ML-r2SCAN+rVV10 with HSE06 band edges predicts that Au(111) on PbO(001) (litharge structure) has an electron barrier height of 1.05 eV.